Neural-network predictions for real and hypothetical materials:

When a neutral Pt vacancy in SrPt2Au3 (P6/mmm) (Pt-rich) is calculated with ML-r²SCAN, the ΔE_f is 0.5 eV.
We ran ML-r²SCAN on Ba2PdAuIn4 (Amm2) and found that its compression modulus is 45 GPa.